Learned estimates of DFT results for possibly hypothetical materials.

ML-r2SCAN+rVV10 predicts that a SrWO$_{4}$(001) [I4$_{1}$/a]/NaN$_{3}$(01-12) [R-3m] junction (remark: this method failed a lab check) has a work of separation (WoS) of 0.54 J/m^2.
ML-r2SCAN, quasi-harmonic to first order gives cubic Sm4ScIn6Al6 (space group Im-3m) an α$_{V}$/3 at 300 K (r2SCAN) of 14.7 ×10⁻⁶ K⁻¹.
ML-HSE06 gives BaMoO3F2 (space group P21) (remark: without LO-TO splitting) a highest optical phonon frequency at Γ of 997 cm⁻¹.
ML-r2SCAN gives trigonal Al$_{2}$Ni$_{3}$Zn (0001) (space group No. 164) a r2SCAN E$_{ad}$(OOH) of 2.94 eV.
ML-HSE06 + spin-orbit coupling gives AlAs0.375P0.625/Al0.5Ga0.5As on GaAs(001) (remark: this method failed a lab check) a valence band offset E$_{v}$(AlAs$_{0.375}$P$_{0.625}$) − E$_{v}$(Al$_{0.5}$Ga$_{0.5}$As) of -0.50 eV.
ML-r2SCAN with HSE06 band edges predicts that VB2 on Si(001) (remark: this method failed a lab check) has an electron barrier height of 0.50 eV.
ML-r2SCAN predicts that Ni6BP2 (space group P-62m) has a shear modulus of 74 GPa.
ML-r2SCAN+rVV10 gives the (20-1) surface of PbSe2 (space group C2/m) an ionization energy of 5.05 eV.
ML-r2SCAN gives amorphous Hf57Al22Mg21 oxynitride with 50% N (remark: a learned potential made the glass) a static relative permittivity of 18.8.
ML-r2SCAN gives cubic Co$_{4}$Fe$_{2}$Mg$_{2}$Ti$_{5}$W (space group No. 225) an estimated band gap E$_{g}$ of 0.00 eV.
an ML model of a dielectric-dependent hybrid + spin-orbit coupling gives the Sr$_{0.5}$Ca$_{0.5}$Zr$_{0.75}$Hf$_{0.25}$O$_{3}$/CaSnO$_{3}$ interface on AgNbO$_{3}$(001) (remark: this method failed a lab check) a conduction band offset E$_{c}$(CaSnO$_{3}$) − E$_{c}$(Sr$_{0.5}$Ca$_{0.5}$Zr$_{0.75}$Hf$_{0.25}$O$_{3}$) of -1.39 eV.
ML-r2SCAN predicts that tetragonal CuLa$_{2}$MnN (space group No. 123) has a shear modulus of 43.8 GPa.
ML-r2SCAN+rVV10 gives amorphous Sn49Zr37Al14 oxide (remark: a learned potential made the glass) a ρ of 5.78 g/cm³.
ML-r2SCAN predicts that tetragonal O$_{2}$Zr (102) (space group No. 86) has a surface energy σ of 1.11 J/m^2.
ML-r2SCAN gives the ScCu/H-terminated diamond(111) contact an interfacial energy of 0.30 J/m^2.
ML-r2SCAN gives rhombohedral In$_{7}$N$_{16}$Sc$_{4}$Zr (space group No. 166) a shear modulus of 72 GPa.
ML-r2SCAN+U+rVV10 gives trigonal CsF$_{6}$KPu (space group No. 163) a formation energy from the elements of -3.51 eV atom⁻¹.
ML-HSE06 gives non-crystalline Si$_{29.2}$La$_{7.3}$O$_{52.1}$N$_{11.4}$ (remark: a learned potential made the glass) an estimated band gap E$_{g}$ including band-tail states of 4.73 eV.
ML-r2SCAN+rVV10 gives SrLaAuTeSe2 (space group Cmcm) (at 300 K) an isotopically pure lattice thermal conductivity of 0.97 W m-1 K-1.
ML-r2SCAN+rVV10 with HSE06 band edges predicts that a Se antisite on the As site in triclinic AsGe$_{3}$ScSe$_{9}$Sn$_{3}$ (space group No. 2) (in the growth that favours it most) (remark: further charges may be stable) has a formation energy with the Fermi level at midgap of 0.98 eV.
ML-r2SCAN predicts that the (01-15) surface of CuTi8N4S8 (space group R-3m) has a surface energy σ of 0.64 J/m^2.
ML-r2SCAN predicts that monoclinic AlCu$_{2}$Ta (010) (space group No. 8) has a workfunction of 4.71 eV.
ML-r2SCAN predicts that Zn17In2Cu2Ni7 (space group I4/mmm) has an estimated band gap E$_{g}$ of 0.00 eV.
ML-r2SCAN+rVV10 predicts that monolayer SnS2 on MoSi2(110) has an energy per unit area to separate the interface into unrelaxed slabs of 2.64 J/m^2.
ML-r2SCAN+rVV10 predicts that triclinic C$_{8}$H$_{9}$BO$_{5}$ (space group No. 2) has an effective hole mass of 5.8 mₑ.
ML-r2SCAN+rVV10 predicts that non-crystalline tantalum-tellurium-selenium (9 at.% Ta, 58 at.% Te and 33 at.% Se) (remark: a learned potential made the glass) has a ρ of 5.52 g/cm³.
ML-HSE06 gives rhombohedral HfLu$_{4}$Mo$_{3}$O$_{14}$ (space group No. 155) an electronic part of the relative permittivity (ε$_{el}$) of 5.17.
ML-r2SCAN+rVV10 gives a neutral Na vacancy in Na5Hf6Mg2Sc5Te6S18 (space group Iba2) (Na-rich) a ΔE$_{f}$ of 2.61 eV.
ML-r2SCAN+rVV10 with HSE06 band edges gives Fd-3m ZrW2(110) on R-3 Ba2BiSbO6(10-11) (remark: this method failed a lab check) an electron barrier height of 0.46 eV.
ML-HSE06 predicts that monoclinic Ag$_{7}$NaRh$_{8}$S$_{16}$ (space group No. 8) has an estimated band gap E$_{g}$ of 1.32 eV.
ML-r2SCAN, quasi-harmonic to first order predicts that monoclinic AsCoTe (space group No. 14) has an α$_{V}$/3 at 300 K (r2SCAN) of 9.9 ×10⁻⁶ K⁻¹.
ML-r2SCAN+rVV10 gives bilayer TiTeS (remark: this method failed a lab check) a reversible work of separation per unit interface area of 0.319 J/m^2.